Estimated by a model fitted to DFT

{"formula": "4H-SiC", "case": "Co atom occupying a Si site beside B at a Si site", "xc": "ML-predicted HSE06", "binding energy with pair and constituents neutral [eV]": 0.98}
{"formula": "monoclinic Ga2O3", "case": "interstitial Ga with Sc substituting for Ga as its nearest neighbour", "xc": "ML-HSE06", "binding energy (positive if they attract) (Sc_Ga(0) + Ga_i(+1) → Sc_Ga–Ga_i(+1)) [eV]": 0.22}
{"formula": "zinc-blende ZnTe", "case": "In on Zn's site next to interstitial Na", "xc": "surrogate HSE06", "fixed-charge binding energy for In_Zn(+1) + Na_i(+1) + 2 e⁻ → In_Zn–Na_i(0) [eV]": -0.02}
{"formula": "wurtzite ZnO", "case": "interstitial N beside interstitial Cu", "xc": "ML-HSE06", "pair binding energy (Cu_i(+1) + N_i(-1) → Cu_i–N_i(0)) [eV]": 1.2}
{"formula": "SiGe, ordered as zinc blende (the real alloy is random)", "case": "Se_Ge substitutional defect immediately neighbouring Lu at a site normally held by Ge", "xc": "surrogate HSE06", "energy released by the reaction Lu_Ge(-1) + Se_Ge(0) → Lu_Ge–Se_Ge(-1) [eV]": 0.51}
{"formula": "monoclinic HfO2", "case": "Be on the Hf sublattice as a nearest neighbour of substitutional Y on the Hf site", "xc": "ML-estimated HSE06", "binding energy (positive if they attract) (Be_Hf(+1) + Y_Hf(0) → Be_Hf–Y_Hf(+1)) [eV]": 1.39}
{"formula": "monoclinic ZrO2", "case": "Al replacing a Zr atom next to a Na_i interstitial", "xc": "ML-estimated HSE06", "pair binding energy (Al_Zr(-1) + Na_i(+1) → Al_Zr–Na_i(0)) [eV]": 0.98}
{"formula": "alpha-Al2O3", "sg": "R-3c", "case": "P_O-Mn_i pair", "xc": "ML-predicted HSE06", "complex binding energy, P_O(+1) + Mn_i(+2) → P_O–Mn_i(+3) [eV]": 0.92}
{"formula": "germanium", "case": "O interstitial beside an O atom at an interstitial site", "xc": "ML-HSE06", "complex binding energy with E_F at the conduction band's bottom [eV]": 0.6}
{"formula": "wurtzite GaN", "sg": "P63mc", "case": "nearest-neighbor pair of a W atom occupying a Ga site and a Fe atom occupying a Ga site", "xc": "ML-estimated HSE06", "binding energy (positive if they attract) (between neutral defects) [eV]": 0.89}
{"formula": "2H-WSe2", "sg": "P63/mmc", "case": "1NN complex of a vacant W site with F at a site normally held by Se", "xc": "estimated HSE06", "binding energy with the Fermi level at the conduction band's bottom [eV]": 2.16}
{"formula": "HfZrO4", "sg": "Pc", "case": "Ag_Zr-Ta_Hf pair, an ordered alloy", "xc": "surrogate HSE06", "energy released by the reaction Ag_Zr(-3) + Ta_Hf(0) → Ag_Zr–Ta_Hf(-3) [eV]": 0.21}
{"formula": "crystalline InGaZnO4, with Ga and Zn ordered in rows", "case": "Ag on the Zn sublattice in the first coordination shell of the In vacancy", "xc": "surrogate HSE06", "complex binding energy with E_F at the valence band's top [eV]": 1}
{"formula": "rhombohedral LaAlO3", "sg": "R-3c", "case": "Na_Al-Si_La complex", "xc": "ML-HSE06", "energy gain upon Na_Al(+2) + Si_La(+1) → Na_Al–Si_La(+3) [eV]": 1.15}
{"formula": "molybdenite (MoS2)", "sg": "P63/mmc", "case": "Si substituting for Mo with W occupying one Mo site as its nearest neighbour", "xc": "surrogate HSE06", "binding energy (positive if they attract) (Si_Mo(-1) + W_Mo(0) → Si_Mo–W_Mo(-1)) [eV]": -0.11}
{"formula": "diamond (C)", "case": "Ge_C-N_i complex", "xc": "surrogate HSE06", "association energy for Ge_C(0) + N_i(+1) → Ge_C–N_i(+1) [eV]": 0.53}
{"formula": "bixbyite In2O3", "case": "Be_In-Ni_In pair", "xc": "surrogate HSE06", "binding energy of the -2 complex [eV]": -0.26}
{"formula": "cubic BN", "case": "complex of a Ta_B substitution and a H atom at an interstitial site", "xc": "estimated HSE06", "binding energy in the neutral charge state [eV]": 2.96}
{"formula": "zinc-blende GaSb", "case": "P on Sb's site next to Zn on Ga's site", "xc": "ML-predicted HSE06", "neutral-state association energy [eV]": 0.11}
{"formula": "orthorhombic Si2N2O", "case": "one Li atom in an interstitial position adjacent to Fe substituting for Si", "xc": "ML-predicted HSE06", "pair binding energy (Fe_Si(-2) + Li_i(+1) → Fe_Si–Li_i(-1)) [eV]": 2.43}
{"formula": "silicon", "case": "Ag on the Si site next to Te replacing a Si atom", "xc": "ML-HSE06", "E_B (neutral) [eV]": 2.28}
{"formula": "wurtzite AlN", "case": "complex of the C-on-N substitution and Ag occupying one Al site at nearest-neighbour separation", "xc": "ML-HSE06", "binding energy (positive if they attract) (Ag_Al(-1) + C_N(-1) → Ag_Al–C_N(-2)) [eV]": 0.38}
{"formula": "zinc-blende ZnSe", "sg": "F-43m", "case": "single Zn vacancy and In on the Zn sublattice side by side", "xc": "surrogate HSE06", "binding energy of the complex formed via In_Zn(+1) + v_Zn(-1) → In_Zn–v_Zn(0) [eV]": 0.57}
{"formula": "In0.5Ga0.5As, with In and Ga in alternate (001) planes (the real alloy is mostly random)", "case": "nearest-neighbor pair of Re at an In site and Re on the Ga site", "xc": "surrogate HSE06", "charge-conserving binding energy for Re_Ga(+1) + Re_In(+1) → Re_Ga–Re_In(+2) [eV]": 0.14}